Crystal  Symmetry  Method  Root mean square (RMS) electron velocity on the Fermi surface [×10⁵ m/s]
AgGaAl  P3m1  ML-DFT-r2SCAN  12.0